# Surrogate-model predictions for real and hypothetical materials

ML-r²SCAN run on LiY₈Al₂Tl₂Zn₄ (Cmce) finished: enthalpy of formation = -0.4 eV atom⁻¹